Estimated by a model fitted to DFT

formula, symmetry, case, theory, result
cubic In2O3, -, first-neighbour pair formed by the Ba_In substitutional defect and a single Cl atom replacing O, estimated HSE06, fixed-charge binding energy (q = 0) 0.58 eV
TiN, Fm-3m, "Pt migration by the vacancy mechanism, rock-salt, on N's site, paired with a vacancy of N", ML-estimated r2SCAN, migration energy 3.61 eV
SrTiO3, I4/mcm, "+1 state of interstitial F, tetragonal", ML-estimated r2SCAN, diffusion barrier 1.74 eV
zinc-blende GaSb, -, vacancy left by a missing Sb atom next to the Li_i defect, surrogate HSE06, binding energy (positive if they attract) (v_Sb(-1) + Li_i(+1) + e⁻ → v_Sb–Li_i(-1)) 0.91 eV